Within ML-r²SCAN+rVV10 with HSE06 band edges, a cubic VN (100) contact to hexagonal MnTe (10-12) (remark: this method failed a lab check) is found to have an electron barrier of 0.6 eV.